According to ML-r²SCAN+rVV10, the (213) surface of La11Co4Si2Ge4 (space group I4mm) has a γ_surf of 1.09 J m⁻².
At the ML-r²SCAN level, a neutral molybdenum vacancy (V_Mo) in ZrMoGa (space group Pnma) (molybdenum chemical potential at its upper limit) shows an E_form of 2.20 eV.
At the ML-r²SCAN with hybrid band edges level, the interface between a-Sn₀.₇Ti₀.₃O₁.₂₂N₀.₅₂ and 4H-SiC (remark: a learned potential made the glass; this method failed a lab check) shows a ΔE_c (Sn₀.₇Ti₀.₃O₁.₂₂N₀.₅₂ relative to 4H-SiC) of -1.15 eV.
According to ML-r²SCAN, Pd at infinite dilution in Zr (space group P6₃/mmc) has a heat of solution with respect to the pure elemental solute of -0.47 eV.
According to ML-HSE06, MgBe₂Ga₂N₄(201̄) surface (space group P2/m) (from the bulk band edges) has an ionization energy of 5.07 eV.
At the ML-r²SCAN+rVV10 level, amorphous HfO₂/Ga₂O₃-doped WO₃ (16.3 mol% HfO₂ and 2 mol% Ga₂O₃) (remark: a learned potential made the glass) shows a Young modulus of 41.8 GPa.
According to ML-HSE06+SOC, CuCdAlS3 (space group Cm) has a hole effective mass of 0.99 m₀.
According to ML-r²SCAN, Ra5Nb4O15 (space group P-3m1) has an orientation-averaged linear expansion coefficient α(300 K) of 13.1 ppm/°C.